Machine-learning estimates, not calculations

* LiTaO3 (R3c), interstitial La atom in charge state +3, rhombohedral: ML-predicted r2SCAN rate-limiting migration barrier 3.28 eV
* silicon, extra F atom between lattice sites next to the Pd_Si substitutional defect: estimated HSE06 binding energy (positive if they attract) (Pd_Si(0) + F_i(-1) → Pd_Si–F_i(-1)) 0.94 eV
* alpha-quartz GeO2 (P3121), Ni substituting for Ge directly beside an extra O atom between lattice sites: surrogate HSE06 (remark: shallow levels aren't counted) ε(+2/+1) above the valence band maximum 0.2 eV
* tetragonal SrTiO3 (I4/mcm), Li_Sr-Li_i pair: estimated HSE06 pair binding energy (Li_Sr(0) + Li_i(+1) → Li_Sr–Li_i(+1)) 0.42 eV
* SiC, Si-site La with an adjacent Si vacancy with charge -2, 4H: surrogate HSE06 hopping barrier for long-range diffusion 3.98 eV
* monoclinic HfO2, 1NN complex of Mo on the Hf sublattice with the Nb_Hf substitutional defect: surrogate HSE06 pair binding energy (Mo_Hf(+1) + Nb_Hf(+1) → Mo_Hf–Nb_Hf(+2)) -0.16 eV
* zinc-blende ZnS, Si on S's site next to interstitial K: estimated HSE06 (remark: shallow levels aren't counted) 0/-1 transition level relative to the CBM (downward) 1.81 eV
* crystalline InGaZnO4, with Ga and Zn ordered in rows, Mg_In substitution beside Al replacing an In atom: estimated HSE06 binding energy, neutral complex from neutral partners 0.14 eV